# Predictions of a model fitted to DFT for materials that may not exist

At the ML-r²SCAN level, Al with Rh in solid solution (750 K) shows a ΔG_seg at grain boundaries of -0.51 eV. According to ML-HSE06, C₁₂H₈N₂O₉Ca₂VZn₂ (#2) has a predicted Eg of 3.38 eV. According to ML-r²SCAN+rVV10 with HSE06 band edges, the BaF₂(111)/Ta(110) interface has a barrier height ΦBn of 2.36 eV. At the ML-r²SCAN level, an Ag₂Cu₆In₅Sc₆(201) slab (#127) shows a surface energy per unit area of 1.38 J/m². According to ML-r²SCAN+rVV10, an Ag₃LaSe₃(10-10) slab (#148) has an IP of 5.28 eV. At the ML-r²SCAN level, Bi₃Pt₂ (#148) shows an unscreened plasma frequency of 3.62 eV. At the ML-r²SCAN+rVV10 with HSE06 band edges level, Al on Sr's site in SrCdSe2 (P-4m2) (remark: further charges may be stable) shows a (+/0) defect level above the top of the valence band of 2.04 eV. At the ML-r²SCAN level, a CrP₂ contact on Si(110), with Cl segregation shows an interface energy per unit area of 0.93 J/m². At the ML-r²SCAN level, amorphous Te76La24 oxide (remark: a learned potential made the glass) shows a predicted band gap including tail states of 2.62 eV. At the ML-r²SCAN+rVV10 level, amorphous B69Si31 oxynitride with 20% N (remark: a learned potential made the glass) shows an elastic modulus (E) of 52.4 GPa. At the ML-HSE06 with spin–orbit coupling level, the CdSeTe (Te content 93.75%)/MgTe interface (substrate: Hg₀.₆₂₅Zn₀.₃₇₅Te(110)) (remark: this method failed a lab check) shows a CBO (second layer relative to the first layer) of 1.10 eV. According to ML-r²SCAN, a Sn₃PtO₅(100) slab (#7) has a surface energy per unit area of 0.56 J/m². At the ML-r²SCAN and r²SCAN+rVV10 level, CdGaAsS (R3m) shows an ε(0) of 11.3. At the ML-PBEsol level, an Al₂W(100) slab (#227) shows an electron work function of 4.29 eV. At the ML-r²SCAN level, Mg₄Si₄Ni₃O₃ (#187) shows an unscreened plasma frequency of 4.25 eV. According to ML-r²SCAN, an IrPt₂C₄(130) slab (#72) has an electron work function of 5.27 eV.